These calculated values have been blurred a little, so none is exact

An Al-on-Si substitution adjacent to a Zr-on-Si substitution in quartz (SiO2) (P3_221) was studied in approximate HSE06 (remark: the host may rearrange around Al_Si–Zr_Si(+1)), where its complex binding energy for Al_Si^{•} + Zr_Si^{×} ⇌ (Al_Si–Zr_Si)^{•} (positive if bound) equals 0.3 eV.
Within approximate HSE06, a B-on-Ga substitution adjacent to a Be-on-Ga substitution in wurtzite GaN is found to have a complex binding energy for B_Ga^{×} + Be_Ga′ ⇌ (B_Ga–Be_Ga)′ (positive if bound) of 0.06 eV.
Within approximate HSE06, F in an interstitial position adjacent to H in an interstitial position in diamond cubic Si is found to have a complex binding energy for Fermi energy at the valence band edge (positive if bound) of 0.05 eV.
An Al-on-Hf substitution adjacent to a Si-on-Hf substitution in monoclinic HfO2 (P2_1/c) was studied in approximate HSE06 (remark: some electrons of Al_Hf–Si_Hf(-3) may be the host's own; some electrons of Si_Hf(-2) may be the host's own), where its complex binding energy for Al_Hf′ + Si_Hf′′ ⇌ (Al_Hf–Si_Hf)′′′ (positive if bound) equals 0.12 eV.
As at a substitutional site adjacent to S at a substitutional site in Ge-I was studied in approximate HSE06, where its complex binding energy for neutral defects (positive if bound) equals 0.5 eV.
Within approximate HSE06, a Ca-on-Zr substitution adjacent to a Sc-on-Zr substitution in monoclinic ZrO2 (P2_1/c) (remark: the host may rearrange around Ca_Zr–Sc_Zr(0); the host may rearrange around Ca_Zr(0); the host may rearrange around Sc_Zr(+1)) is found to have a complex binding energy for Fermi level at the host's own trapped hole's level (positive if bound) of 1.13 eV.
A Si-on-C antisite defect adjacent to a vanadium-on-Si substitution in 4H-SiC was studied in approximate HSE06, where its complex binding energy for Fermi energy at the conduction band edge (positive if bound) equals 0.47 eV.
P on S's site next to a vacancy of Mo in 2H-MoS2 (P63/mmc) was studied in approximate HSE06 (remark: P_S–v_Mo(0) can rearrange into a lower defect; P_S–v_Mo can rearrange into a lower defect), where its complex binding energy for P_S′ + Vac_Mo^{×} + h⁺ ⇌ (P_S–Vac_Mo)^{×} (positive if bound) equals 1.58 eV.
Within approximate HSE06, a Mg-on-In substitution adjacent to a N-on-O substitution in c-In2O3 (remark: the host may rearrange around Mg_In–N_O(+4); the host may rearrange around Mg_In(+1); N_O(+5) may not be converged) is found to have a complex binding energy for Fermi level at the host's own trapped hole's level (positive if bound) of 1.71 eV.
Within approximate HSE06, a Mg-on-Ga substitution adjacent to a Mg-on-Ga substitution in ZB GaAs is found to have a complex binding energy for Mg_Ga′ + Mg_Ga′ ⇌ (Mg_Ga–Mg_Ga)′′ (positive if bound) of -0.45 eV.
Within approximate HSE06, a Cl-on-O substitution adjacent to a Na-on-Zn substitution in wurtzite ZnO (P6_3mc) (remark: a level of Na_Zn may be missing) is found to have a complex binding energy for Cl_O^{•} + Na_Zn′ ⇌ (Cl_O–Na_Zn)^{×} (positive if bound) of 0.84 eV.
Within approximate HSE06, Ga on Al's site next to Zr on Al's site in α-Al2O3 (R-3c) is found to have a complex binding energy for neutral defects (positive if bound) of 0.01 eV.
A C-on-N substitution adjacent to a C-on-N substitution in cubic BN was studied in approximate HSE06, where its complex binding energy for C_N^{×} + C_N^{×} ⇌ (C_N–C_N)^{×} (positive if bound) equals 1.04 eV.
Li on Al's site next to S on N's site in wurtzite AlN (P63mc) was studied in approximate HSE06, where its complex binding energy for Li_Al′′ + S_N^{•} ⇌ (Li_Al–S_N)′ (positive if bound) equals 2.15 eV.